{"compound": "a-GeAsSbS (atomic ratio Ge:As:Sb:S = 19:19:22:40)", "method": "ML-r2SCAN+D3", "remark": "a learned potential made the glass", "formation energy [eV/atom]": -0.1}
{"compound": "a-Si–Mg–Ti–O (20.3 at.% Si, 14.9 at.% Mg, 3.1 at.% Ti and 61.7 at.% O)", "method": "ML-r2SCAN meta-GGA", "remark": "a learned potential made the glass", "formation energy [eV/atom]": -2.9}
{"compound": "amorphous La58Si23Mg19 oxide", "method": "ML-r2SCAN meta-GGA", "remark": "a learned potential made the glass", "formation energy [eV/atom]": -3.4}
{"compound": "amorphous Si67Al33 oxynitride with 40% N", "method": "ML-r2SCAN meta-GGA", "remark": "a learned potential made the glass", "formation energy [eV/atom]": -2.1}
{"compound": "a-Sr–Ge–Ta–O (20.2 at.% Sr, 17.1 at.% Ge, 2.4 at.% Ta and 60.3 at.% O)", "method": "ML-r2SCAN meta-GGA", "remark": "a learned potential made the glass", "formation energy [eV/atom]": -2.7}
{"compound": "amorphous As42Ga19S30Se9", "method": "ML-r2SCAN+D3", "remark": "a learned potential made the glass", "formation energy [eV/atom]": -0.2}
{"compound": "glassy Si–Sb–Te (15 at.% Si, 8 at.% Sb and 77 at.% Te)", "method": "ML-r2SCAN+D3", "remark": "a learned potential made the glass", "formation energy [eV/atom]": 0.1}
{"compound": "a-GeSbTe (atomic ratio Ge:Sb:Te = 32:34:34)", "method": "ML-r2SCAN+D3", "remark": "a learned potential made the glass", "formation energy [eV/atom]": 0.1}
{"compound": "a-Si–Mg–O–N (29.9 at.% Si, 7 at.% Mg, 55.5 at.% O and 7.6 at.% N)", "method": "ML-r2SCAN meta-GGA", "remark": "a learned potential made the glass", "formation energy [eV/atom]": -2.6}
{"compound": "a-Si–Y–O–N (27.1 at.% Si, 12.2 at.% Y, 37.7 at.% O and 23.1 at.% N)", "method": "ML-r2SCAN meta-GGA", "remark": "a learned potential made the glass", "formation energy [eV/atom]": -2.4}
{"compound": "amorphous Si71Al19Y10 oxide", "method": "ML-r2SCAN meta-GGA", "remark": "a learned potential made the glass", "formation energy [eV/atom]": -3.0}
{"compound": "a-AsSbS (atomic ratio As:Sb:S = 19:31:50)", "method": "ML-r2SCAN+D3", "remark": "a learned potential made the glass", "formation energy [eV/atom]": -0.1}
{"compound": "a-Sc–Si–O–N (22.3 at.% Sc, 16.8 at.% Si, 48 at.% O and 12.8 at.% N)", "method": "ML-r2SCAN meta-GGA", "remark": "a learned potential made the glass", "formation energy [eV/atom]": -2.9}
{"compound": "a-GaAsTeSe (atomic ratio Ga:As:Te:Se = 4:20:61:15)", "method": "ML-r2SCAN+D3", "remark": "a learned potential made the glass", "formation energy [eV/atom]": 0.0}
{"compound": "a-GeTeSe (atomic ratio Ge:Te:Se = 37:37:26)", "method": "ML-r2SCAN+D3", "remark": "a learned potential made the glass", "formation energy [eV/atom]": 0.0}
{"compound": "a-GaAsTeS (atomic ratio Ga:As:Te:S = 5:47:30:18)", "method": "ML-r2SCAN+D3", "remark": "a learned potential made the glass", "formation energy [eV/atom]": 0.0}
{"compound": "amorphous Ge29Ga22Se49", "method": "ML-r2SCAN+D3", "remark": "a learned potential made the glass", "formation energy [eV/atom]": -0.3}
{"compound": "amorphous Si62La32Ti6 oxynitride with 35% N", "method": "ML-r2SCAN meta-GGA", "remark": "a learned potential made the glass", "formation energy [eV/atom]": -2.5}
{"compound": "a-GaSiTeSe (atomic ratio Ga:Si:Te:Se = 8:7:17:68)", "method": "ML-r2SCAN+D3", "remark": "a learned potential made the glass", "formation energy [eV/atom]": -0.1}
{"compound": "a-SiSbTeSe (atomic ratio Si:Sb:Te:Se = 39:9:31:21)", "method": "ML-r2SCAN+D3", "remark": "a learned potential made the glass", "formation energy [eV/atom]": -0.1}
{"compound": "a-GaAsTeSe (atomic ratio Ga:As:Te:Se = 9:15:20:56)", "method": "ML-r2SCAN+D3", "remark": "a learned potential made the glass", "formation energy [eV/atom]": -0.1}
{"compound": "a-AsTeSe (atomic ratio As:Te:Se = 23:50:27)", "method": "ML-r2SCAN+D3", "remark": "a learned potential made the glass", "formation energy [eV/atom]": 0.1}
{"compound": "a-Si–Al–O–N (19.5 at.% Si, 18 at.% Al, 55.6 at.% O and 6.9 at.% N)", "method": "ML-r2SCAN meta-GGA", "remark": "a learned potential made the glass", "formation energy [eV/atom]": -2.8}
{"compound": "a-GaAsSeS (atomic ratio Ga:As:Se:S = 19:7:55:19)", "method": "ML-r2SCAN+D3", "remark": "a learned potential made the glass", "formation energy [eV/atom]": -0.2}